Estimates, from a fitted model

# ML-estimated second-order elastic constant C12 [GPa]; ML-estimated melting point [K]; ML-estimated Debye temperature [K]; ML-estimated heat conductivity [W m⁻¹ K⁻¹]; ML-estimated polycrystalline bulk modulus [GPa]
Cu<sub>2</sub>HfO<sub>4</sub>, 120 1793 401 3.5 145
hexagonal GdMn<sub>6</sub>As<sub>6</sub> (#191), 41.0 1407 328 4.2 70
Mo3Bi5.56Te1.44, 41.7 1090 163 1.4 59
O<sub>7</sub>Co<sub>6</sub>, 137 1869 499 11 183
CeFe2Si2, 72 1730 398 6.4 115
HoBrO, 39.5 1703 234 3.4 46.6
cubic Nb<sub>2</sub>FePb<sub>3</sub>O<sub>9</sub> (#221), 88 1484 332 1.4 120
CaCl<sub>2</sub>O<sub>6</sub>, 14.1 600 292 2.2 24.6